Formula, Space group, System, Theory, Remark, Result
RbYS2, R-3m, "interstitial H, in the growth that favours it most", ML-r2SCAN+rVV10 with HSE06 band edges, further charges may be stable, formation energy with the Fermi level at midgap 1.69 eV
orthorhombic YMgAlSe4, Imma, "Cu at the Mg position, in the growth environment that most promotes this defect", ML-r2SCAN+rVV10 with HSE06 band edges, further charges may be stable, formation energy with the Fermi level at midgap 0.74 eV
monoclinic lanthanum diarsenide, P2_1/c, "Si at the As position, in the growth environment that most promotes this defect", ML-r2SCAN+rVV10 with HSE06 band edges, further charges may be stable, formation energy with the Fermi level at midgap 1.36 eV
GeSb2O4, R3m, "interstitial Ge, in the growth that favours it most", ML-r2SCAN+rVV10 with HSE06 band edges, further charges may be stable, formation energy with the Fermi level at midgap 2.47 eV
orthorhombic lead carbonate, Pnma, "Ca at the Pb position, in the growth environment that most promotes this defect", ML-r2SCAN with HSE06 band edges, further charges may be stable, formation energy with the Fermi level at midgap 0.21 eV
orthorhombic Mg2PoO4, Imma, "interstitial Li, in the growth environment that most promotes this defect", ML-r2SCAN with HSE06 band edges, further charges may be stable, formation energy with the Fermi level at midgap 1.30 eV
monoclinic germanium disulfide, P2_1/c, "Fe at the S position, in the growth environment that most promotes this defect", ML-r2SCAN+rVV10 with HSE06 band edges, further charges may be stable, formation energy with the Fermi level at midgap 2.15 eV
orthorhombic CsNaTe, Pnma, "Eu at the Na position, in the growth environment that most promotes this defect", ML-r2SCAN+rVV10 with HSE06 band edges, further charges may be stable, formation energy with the Fermi level at midgap 0.11 eV
monoclinic AgSrInS3, Cm, "vacancy on the In sublattice, in the growth environment that most promotes this defect", ML-r2SCAN+rVV10 with HSE06 band edges, further charges may be stable, formation energy with the Fermi level at midgap 1.14 eV
monoclinic La3Gd3Bi2O12, C2/m, "Bi antisite on the La site, in the growth environment that most promotes this defect", ML-r2SCAN with HSE06 band edges, further charges may be stable, formation energy with the Fermi level at midgap 0.23 eV
orthorhombic aluminum molybdate, -, "N at the O position, in the growth environment that most promotes this defect", ML-r2SCAN with HSE06 band edges, further charges may be stable, formation energy with the Fermi level at midgap 3.58 eV
ZnAl2GeN4, I-42m, interstitial Cu, "an ML model of the study of a defect (r2SCAN, against HSE06's band edges)", further charges may be stable, "formation energy of the defect with the Fermi level at mid-gap, under growth conditions that favour it 4.38 eV"